At the ML-DFT-r2SCAN level, trigonal CsTi9B12Sn6 [P-31m] shows a modulus of elasticity in shear of 50 GPa.
According to ML-DFT-r2SCAN, hexagonal LaY2Au6 [P6/mmm] has a modulus of elasticity in shear of 20.2 GPa.
At the ML-DFT-r2SCAN level, tetragonal La2CoRu3Si4 [P-4m2] shows a modulus of elasticity in shear of 81 GPa.
According to ML-DFT-PBEsol, garnet-type La3Lu2Ga3O12 has a modulus of elasticity in shear of 64 GPa.
According to ML-DFT-PBEsol, cubic HoPd2In [Fm-3m] has a modulus of elasticity in shear of 37.9 GPa.
At the ML-DFT-r2SCAN level, tetragonal Fe6CuMn [P4/mmm] shows a modulus of elasticity in shear of 63 GPa.
According to ML-r2SCAN+U, rhombohedral CaTi2O2N2 [R-3m] has a modulus of elasticity in shear of 111 GPa.
According to ML-DFT-r2SCAN, Hf7Ti10N2 [P-3m1] has a modulus of elasticity in shear of 62 GPa.